Estimated by a model fitted to DFT

[ML-estimated r2SCAN+rVV10] PdAs2(100) on a TaMoN(001) substrate: work of separation = 1.89 J/m²
[ML-estimated r2SCAN+rVV10] Pd16S7(110) on an AgI(110) substrate (remark: this method failed a lab check: work of separation): work of separation = 1.13 J/m²
[ML-estimated r2SCAN+rVV10] PdHg(101) on a TaN(10-10) [P-62m] substrate: work of separation = 2.92 J/m²
[ML-estimated r2SCAN+rVV10] Ca(001) deposited on V2C(110) (ζ-Fe2N type) (remark: this method has passed no lab check, and failed one on pairs that react): work of separation = 2.25 J/m²
[ML-estimated r2SCAN+rVV10] Ba(110) deposited on B-terminated TaB2(0001) (aluminium diboride type) (remark: this method has passed no lab check, and failed one on pairs that react): work of separation = 2.59 J/m²
[ML-estimated r2SCAN+rVV10] Ba2ZnO3(001) on a Ga2AsP(001) [zincblende (100)] substrate: work of separation = 1.06 J/m²
[ML-estimated r2SCAN+rVV10] Ag(110) on a ScTe(10-10) substrate: work of separation = 0.7 J/m²
[ML-estimated r2SCAN+rVV10] Ag(110) on a Ta3B2(110) substrate: work of separation = 2.89 J/m²
[ML-estimated r2SCAN+rVV10] SrMg(100) on a CoSi(100) substrate: work of separation = 2.58 J/m²
[ML-estimated r2SCAN+rVV10] CuSbS2(001) on a PtS(110) substrate: work of separation = 1.03 J/m²
[ML-estimated r2SCAN+rVV10] R-3m RbHoSe2(10-14) on P-1 In4Sn3O12(001): work of separation = 1.25 J/m²
[ML-estimated r2SCAN+rVV10] Zr2Se(100) on a Na(110) substrate: work of separation = 0.91 J/m²
[ML-estimated r2SCAN+rVV10] Fm-3m Ar(100) on P42/ncm AuBr(001): work of separation = 0.11 J/m²
[ML-estimated r2SCAN+rVV10] P4/nmm LaOF(001) on Pa-3 RuTe2(100): work of separation = 0.7 J/m²
[ML-estimated r2SCAN+rVV10] Ti8C5(01-15) on a WP2(010) substrate: work of separation = 2.95 J/m²
[ML-estimated r2SCAN+rVV10] Mo3Te4(10-11) on a cubic C(100) substrate (remark: this method failed a lab check: work of separation): work of separation = 1.17 J/m²
[ML-estimated r2SCAN+rVV10] Pt3Te4(0001) on a PtSn(10-10) substrate: work of separation = 0.74 J/m²
[ML-estimated r2SCAN+rVV10] Ti3AlN(110) on a ThSe(100) substrate: work of separation = 2.24 J/m²
[ML-estimated r2SCAN+rVV10] Hf3AlN(021) on a Pt2Ge3(201) substrate: work of separation = 3.46 J/m²
[ML-estimated r2SCAN+rVV10] Ir3Ge7(100) on a WC(10-10) substrate: work of separation = 2.94 J/m²
[ML-estimated r2SCAN+rVV10] LaZn5(11-21) on an AlB2-type YSi2(11-20) substrate: work of separation = 1.79 J/m²
[ML-estimated r2SCAN+rVV10] AgCoO2(10-10) on a BaPdS2(110) substrate: work of separation = 0.83 J/m²
[ML-estimated r2SCAN+rVV10] La(001) deposited on NaTaO3(001) (orthorhombic perovskite type) (remark: this method failed a lab check: a work of adhesion's change between two substrates): work of separation = 1.4 J/m²
[ML-estimated r2SCAN+rVV10] Ta4N5(100) on a RbLuSe2(0001) substrate (remark: this method failed a lab check: work of separation): work of separation = 0.56 J/m²
[ML-estimated r2SCAN+rVV10] Li(110) on a Pt2Ge3(100) substrate: work of separation = 2.4 J/m²
[ML-estimated r2SCAN+rVV10] SrNb4O6(001) on a Pd(111) substrate: work of separation = 2.07 J/m²
[ML-estimated r2SCAN+rVV10] AuSn(10-11) on a PbS(100) substrate (remark: this method failed a lab check: work of separation): work of separation = 0.76 J/m²
[ML-estimated r2SCAN+rVV10] Pm-3m RuAl(110) on I-43m Pd16S7(110): work of separation = 3.29 J/m²
[ML-estimated r2SCAN+rVV10] P21/m Ir4Si5(001) on P63/mmc Er(0001): work of separation = 4.16 J/m²
[ML-estimated r2SCAN+rVV10] Cd(0001) on YPO4(100) (zircon structure) (remark: this method failed a lab check: a work of adhesion's change between two substrates): work of separation = 0.44 J/m²
[ML-estimated r2SCAN+rVV10] NiAl(111) on an InSiTe3(0001) substrate (remark: this method failed a lab check: work of separation): work of separation = 1.57 J/m²
[ML-estimated r2SCAN+rVV10] TiB2(10-11) on a LiF(100) substrate (remark: this method failed a lab check: work of separation): work of separation = 0.72 J/m²